{"formula": "Ti4AlS5", "sg": "Cmcm", "xc": "ML-DFT (LDA)", "modulus of rigidity (G) [GPa]": 76}
{"formula": "Cr2SnSe5", "sg": "Pnna", "case": "neutral vacant selenium site, in the selenium-rich limit", "xc": "ML-r2SCAN+rVV10", "ΔEf [eV]": 1.8}
{"formula": "Sr2CaIn6Te4Se7", "sg": "P3", "case": "300 K", "xc": "ML-r2SCAN+rVV10", "lattice thermal conductivity without isotope scattering [W/(m·K)]": 0.7}
{"formula": "Sb0.48Se0.44Mo0.08 glass", "xc": "ML-r2SCAN+rVV10", "remark": "a learned potential made the glass", "per-atom formation energy [eV/atom]": -0.2}